# ML estimates for possibly hypothetical materials (not first-principles results)

Within ML-DFT-r2SCAN, HfZrMnNi in F-43m, no. 216 is found to have an electron spin polarisation at εF of -13 %.

Mg15Cr4Co14Ni2 in I-43m, no. 217 was studied in ML-DFT-r2SCAN, where its electron spin polarisation at εF equals -14 %.